Surrogate-model predictions

{"compound": "Na(110)/NbN(001)", "method": "estimated r²SCAN+rVV10", "remark": "this method has passed no lab check, and failed one on pairs that react", "work of separation W_sep [J m⁻²]": 0.76}
{"compound": "Ga(010)/Li₂O(110)", "method": "estimated r²SCAN+rVV10", "remark": "this method failed a lab check: a work of adhesion's change between two substrates", "work of separation W_sep [J m⁻²]": 0.87}
{"compound": "MoC(101̄0) deposited on YPt₃(111)", "method": "estimated r²SCAN+rVV10", "work of separation W_sep [J m⁻²]": 3.84}
{"compound": "HfMo₂(100) deposited on SrZnF₄(001)", "method": "estimated r²SCAN+rVV10", "remark": "this method failed a lab check: work of separation", "work of separation W_sep [J m⁻²]": 2.02}
{"compound": "CuPd(110)/TiSi(110)", "method": "estimated r²SCAN+rVV10", "remark": "this method has passed no lab check, and failed one on pairs that react", "work of separation W_sep [J m⁻²]": 3.38}
{"compound": "I4mm BaSrTi2O6(110) [perovskite (100)] on Fm-3m Rb2Se(110)", "method": "estimated r²SCAN+rVV10", "work of separation W_sep [J m⁻²]": 0.56}
{"compound": "WSi₂(110) deposited on GaAs(110)", "method": "estimated r²SCAN+rVV10", "remark": "this method failed a lab check: work of separation", "work of separation W_sep [J m⁻²]": 1.54}
{"compound": "P63/mmc Sr(0001) on I4/mcm Ta2Ni(110)", "method": "estimated r²SCAN+rVV10", "work of separation W_sep [J m⁻²]": 2.25}
{"compound": "Ta₂C(011̄1) deposited on V₈N(110)", "method": "estimated r²SCAN+rVV10", "work of separation W_sep [J m⁻²]": 4.61}
{"compound": "P63/mmc Ti3SiC2(0001) on P6/mmm MgB2(0001)", "method": "estimated r²SCAN+rVV10", "work of separation W_sep [J m⁻²]": 8.19}
{"compound": "Ga(111) deposited on TiGe₂(111)", "method": "estimated r²SCAN+rVV10", "work of separation W_sep [J m⁻²]": 1.58}
{"compound": "P42/n Zr3Ge(100) on I4/mmm Gd2BiO2(001)", "method": "estimated r²SCAN+rVV10", "work of separation W_sep [J m⁻²]": 2.98}
{"compound": "P42/nmc Nb4O5(201) on R3m InSe(0001)", "method": "estimated r²SCAN+rVV10", "remark": "this method failed a lab check: work of separation", "work of separation W_sep [J m⁻²]": 0.72}
{"compound": "Sb(0001) deposited on MoB₂(011̄2)", "method": "estimated r²SCAN+rVV10", "work of separation W_sep [J m⁻²]": 1.41}
{"compound": "Cu₃Al(100) deposited on LiPb(011̄2)", "method": "estimated r²SCAN+rVV10", "work of separation W_sep [J m⁻²]": 1.56}
{"compound": "Fm-3m Co2FeAl(111) on P21212 Pd7Se4(010)", "method": "estimated r²SCAN+rVV10", "work of separation W_sep [J m⁻²]": 3.37}
{"compound": "SnS(100) deposited on InSb(110)", "method": "estimated r²SCAN+rVV10", "work of separation W_sep [J m⁻²]": 0.27}
{"compound": "In(101) deposited on BaAgP(0001)", "method": "estimated r²SCAN+rVV10", "remark": "this method failed a lab check: work of separation", "work of separation W_sep [J m⁻²]": 0.63}
{"compound": "CuAl₂(110) deposited on HfSe₂(0001)", "method": "estimated r²SCAN+rVV10", "remark": "this method failed a lab check: work of separation", "work of separation W_sep [J m⁻²]": 0.5}
{"compound": "TiSi(210) deposited on Sr₃GeO(010)", "method": "estimated r²SCAN+rVV10", "remark": "this method failed a lab check: work of separation", "work of separation W_sep [J m⁻²]": 1.36}
{"compound": "Nb(110)/Al-terminated Ti₂AlN(0001)", "method": "estimated r²SCAN+rVV10", "remark": "this method has passed no lab check, and failed one on pairs that react", "work of separation W_sep [J m⁻²]": 3.74}
{"compound": "P-3m1 PtTe2(0001) on C2/c LaNbO4(110)", "method": "estimated r²SCAN+rVV10", "remark": "this method failed a lab check: work of separation", "work of separation W_sep [J m⁻²]": 0.43}
{"compound": "HfRu(100) deposited on monoclinic MoO₂(100)", "method": "estimated r²SCAN+rVV10", "work of separation W_sep [J m⁻²]": 3.48}
{"compound": "tetragonal MoO₂(100) deposited on Nb₃Au(110)", "method": "estimated r²SCAN+rVV10", "work of separation W_sep [J m⁻²]": 3.66}